ML-r2SCAN+rVV10 shifted to the HSE06 gap predicts that Na2TlAg3Pd3Cl18 in C2 has a double refraction for 589 nm light of 0.70.